Ce4N3F (Pm-3m) was studied in ML-DFT-PBEsol, where its resistivity at 300 K equals 27 μΩ cm.
Within ML-DFT-PBEsol, a (001)-oriented V$_{2}$MnSi$_{6}$ surface (C222, no. 21) is found to have a surface energy of 2.2 J/m².
Within ML-DFT-r2SCAN, a (11$\bar{2}$0)-oriented Ca$_{3}$GaN$_{3}$ surface (P6$_{3}$/m, no. 176) is found to have an ionization potential of 3.1 eV.
Within ML-r²SCAN with HSE06 band edges, a Ca-site vacancy (V$_{Ca}$) in CaMg$_{2}$MnSe$_{4}$ (I4/mmm, no. 139) (remark: further charges may be stable) is found to have a transition level above valence band (+1/0) of 0.2 eV.
Within ML-r²SCAN+rVV10, a (110)-oriented Mo$_{2}$Si surface (I4/mcm, no. 140) is found to have a surface energy of 3.1 J/m².
Within an ML model of the study of adsorption in HSE06+D4 (starting from r²SCAN's structures), a (210)-oriented AlGe$_{8}$ surface (Pca2$_{1}$, no. 29) is found to have an adsorption energy of CO by HSE06+D4 of -0.8 eV.
Au$_{2}$CuSn (P4mm, no. 99) was studied in ML-DFT-r2SCAN, where its shear modulus equals 19 GPa.
Within ML-DFT-r2SCAN, a dilute Ag impurity in face-centered cubic Rh is found to have a heat of solution from its element of 1.1 eV.
the BaTiO$_{3}$/K$_{0.5}$Ag$_{0.5}$NbO$_{3}$ heterojunction grown on Na$_{0.5}$Ag$_{0.5}$NbO$_{3}$(001) was studied in an ML model of a dielectric-dependent hybrid with spin–orbit coupling (remark: this method failed a lab check), where its hole barrier from the first layer into the second equals -0.1 eV.
the SrZr$_{0.25}$Sn$_{0.75}$O$_{3}$/LaGa$_{0.25}$Sc$_{0.75}$O$_{3}$ heterojunction grown on SrTiO$_{3}$(001) was studied in an ML model of a dielectric-dependent hybrid with spin–orbit coupling (remark: this method failed a lab check), where its electron barrier from the first layer into the second equals 1.4 eV.
Within ML-r²SCAN with HSE06's shift, melt-quenched amorphous HfO$_{2}$–La$_{2}$O$_{3}$–PbO–TeO$_{2}$ (59 mol% HfO$_{2}$, 28.2 mol% La$_{2}$O$_{3}$, 7.7 mol% PbO, 5.1 mol% TeO$_{2}$) (remark: a learned potential made the glass; this method failed a lab check) is found to have a predicted Tauc gap of 4.3 eV.
Within ML-r²SCAN+rVV10, InTa$_{2}$Se$_{4}$ (Imm2, no. 44) is found to have a bulk modulus of 48 GPa.